Estimates only: a machine-learned model predicted what each named method would give, and no value below is a calculation or measurement. Some random noise has been added.

For reference, the surrogate HSE06 neutral complex binding energy for the nearest-neighbour configuration of substitutional Mg on the Si site and a single Mn interstitial in silicon is 2.11 eV.
Q: What is the surrogate HSE06 defect-pair binding energy (all species neutral, positive for attraction) for bulk 2H-MoS2 containing the Ta_i defect and Mn at a site normally held by Mo as nearest neighbours? A: about 1.2 eV.
Property: binding energy; system: the Ni interstitial and the Nb-on-Sc substitution in adjacent positions in the Sc2O3 (Ia-3) lattice (remark: all defects neutral); surrogate HSE06 value: 1.2 eV.
We report the surrogate HSE06 neutral-state binding energy for interstitial Co immediately neighbouring the Y_Mo substitutional defect in bulk 2H-MoS2 as about 1.3 eV.
The surrogate HSE06 prediction for the neutral complex binding energy of Ge (Fd-3m) containing interstitial Ru and Bi at a site normally held by Ge as nearest neighbours is 0.71 eV.
Next is the Mg(0001)/TiB(210) (FeB structure) interface after the addition of a sheet density of 5.1e14 B atoms per cm² (remark: this method has passed no lab check, and failed one on pairs that react), where surrogate r2SCAN+rVV10 puts the separation energy per unit area (after relaxation, impurity kept on the side that minimizes the energy) at 2.6 J/m².
If you need the relaxed film-substrate work of separation for Sb(0001) on Al2O3(0001) (corundum structure) with F at a coverage of 2.00 ML between them (remark: not checked against measurements), surrogate r2SCAN gives 0.94 J/m².
Based on surrogate HSE06, the cluster binding energy (isolated neutral vacancy and dopants minus the neutral cluster) for a monovacancy with two Sb and one Al substituted in its first shell in germanium is estimated at 3.39 eV.
In the case of one W atom in an interstitial position at the interface that Si(111) forms with TiCu2Al (remark: an idealized interface), the segregation energy (best interface site versus semiconductor bulk, negative values favour pile-up) from surrogate r2SCAN is -2.8 eV.
Property: energy of segregation (dopant at the optimal interface site minus dopant in the semiconductor); system: C at an interstitial site located at the Si(111)/Ta2Ni (relaxed from COD 1524530) boundary (remark: an idealized interface); surrogate r2SCAN value: -2.15 eV.
